A fitted model's guesses for real and hypothetical materials

Crystal	Symmetry	Case	Theory	Heat of solution from its element [eV]
body-centered cubic Nb	-	Si as a dilute alloying solute	ML-r²SCAN	-1.10
Pt	Im-3m	dilute Y solute	ML-r²SCAN	-3.87
Zr	No. 191	Ru as a dilute alloying solute	ML-r²SCAN	0.29
fcc Al	-	Hf as a dilute alloying solute	ML-r²SCAN	-1.09